Calculated results with some random noise added

diamond cubic Si in Fd-3m, nitrogen replacing a silicon atom next to a Sn_Si substitution; approximate HSE06; charge-neutral pair binding energy: 1.02 eV
rhombohedral perovskite LaAlO3, Mg_Al substitutional defect immediately neighbouring N substituting for O; approximate HSE06; binding energy for Mg_Al(0) + N_O(+4) → Mg_Al–N_O(+4): 0.9 eV
zinc-blende SiC, V_C-V_Si complex; approximate HSE06 (remark: v_Si can rearrange into a lower defect); fixed-charge binding energy for v_C(0) + v_Si(-1) → v_C–v_Si(-1): 3.78 eV
w-AlN, nearest-neighbor pair of a Zn_Al substitution and a Ge_Al substitution; approximate HSE06; energy released by the reaction Ge_Al(+1) + Zn_Al(-1) → Ge_Al–Zn_Al(0): 0.17 eV
rutile SnO2, vacancy of O next to a vacancy of O; approximate HSE06; pair binding energy at total charge +2: 1.48 eV
monoclinic HfO2, one S atom in place of a host O atom paired with an extra F atom between lattice sites at nearest-neighbour distance; approximate HSE06 (remark: S_O–F_i(+6) can rearrange into a lower defect; S_O–F_i(+6) may not be converged; S_O–F_i can rearrange into a lower defect; the host may rearrange around S_O(+6); S_O(+6) may not be converged; the host may rearrange around F_i(0); F_i can rearrange into a lower defect); binding energy of the +6 complex: 1.48 eV
β-Ga2O3, Hf-on-Ga substitution next to an empty Ga lattice site; approximate HSE06 (remark: Hf_Ga–v_Ga can rearrange into a lower defect; the host may rearrange around v_Ga(-2); v_Ga can rearrange into a lower defect); complex binding energy with E_F at mid-gap: 1.23 eV
hafnon (HfSiO4), 1NN complex of one F atom in place of a host O atom with substitutional Y on the Hf site; approximate HSE06 (remark: the host may rearrange around F_O–Y_Hf(-2); the host may rearrange around F_O(-1)); binding energy (positive if they attract) (Fermi level at the conduction band's bottom): -0.42 eV
2H-MoS2 in P63/mmc, nearest-neighbor pair of nitrogen on the sulfur site and nitrogen on the sulfur site; approximate HSE06; binding energy (positive if they attract) (between neutral defects): 0.57 eV
wurtzite GaN, B_Ga-Mg_Ga complex; approximate HSE06; reaction energy gain for B_Ga(0) + Mg_Ga(0) → B_Ga–Mg_Ga(0): 0.87 eV
cubic BAs in F-43m, Si_B-V_B complex; approximate HSE06; energy gain upon Si_B(+1) + v_B(-2) → Si_B–v_B(-1): 1.47 eV
zinc-blende GaP, Zn occupying one Ga site as a nearest neighbour of the Cd-on-Ga substitution; approximate HSE06; binding energy (positive if they attract) (Cd_Ga(-1) + Zn_Ga(-1) → Cd_Ga–Zn_Ga(-2)): -0.3 eV
anatase TiO2, fluorine in place of one oxygen atom next to a vacancy on the oxygen site; approximate HSE06; pair binding energy for a Fermi level at mid-gap: 0.04 eV
HfZrO4 in Pc, first-neighbour pair formed by a single Al atom replacing Zr and N substituting for O, an ordered alloy; approximate HSE06 (remark: the host may rearrange around Al_Zr–N_O(+4); the host may rearrange around N_O(+5); N_O(+5) may not be converged); binding energy of the +4 complex: 3.18 eV
monoclinic ZrO2, Ca on the Zr site next to substitutional Ta on the Zr sublattice; approximate HSE06 (remark: the host may rearrange around Ca_Zr(0)); neutral-state association energy: 3.26 eV
β-Si3N4, nearest-neighbor pair of substitutional Si on the N sublattice and B at a Si site; approximate HSE06 (remark: B_Si–Si_N(0) can rearrange into a lower defect; B_Si–Si_N can rearrange into a lower defect); binding energy (positive if they attract) (B_Si(-1) + Si_N(+1) → B_Si–Si_N(0)): 2.18 eV
cuprite (Cu2O), Zn substituting for Cu next to a missing O atom; approximate HSE06; neutral binding energy: -0.16 eV
zinc-blende ZnSe in F-43m, Li occupying one Zn site and N at a site normally held by Se on neighbouring sites; approximate HSE06; binding energy in the neutral charge state: 0.1 eV
B1 MgO, complex of N substituting for O and a vacancy on the Mg sublattice at nearest-neighbour separation; approximate HSE06 (remark: N_O–v_Mg(+3) can rearrange into a lower defect; N_O–v_Mg can rearrange into a lower defect); binding energy (positive if they attract) (N_O(+3) + v_Mg(0) → N_O–v_Mg(+3)): 5.11 eV
h-BN, one Al atom in place of a host B atom as a nearest neighbour of Al on the B sublattice; approximate HSE06; binding energy for Al_B(0) + Al_B(0) + h⁺ → Al_B–Al_B(+1): 1.01 eV
zinc-blende InP, S-on-P substitution directly beside Sn substituting for In; approximate HSE06; binding energy of the complex formed via S_P(+1) + Sn_In(+1) + 2 e⁻ → S_P–Sn_In(0): -0.24 eV
diamond, nearest-neighbor pair of Ge in place of one C atom and a Be_C substitution; approximate HSE06; binding energy for all-neutral constituents: 3.58 eV
α-Al2O3, C on O's site next to Ge on Al's site; approximate HSE06; binding energy (positive if they attract) (C_O(-2) + Ge_Al(+1) → C_O–Ge_Al(-1)): 2.9 eV
zinc-blende AlAs, single Al vacancy and O occupying one As site side by side; approximate HSE06 (remark: v_Al(+1) can rearrange into a lower defect; v_Al can rearrange into a lower defect); pair binding energy for a Fermi level at the valence band's top: 1.52 eV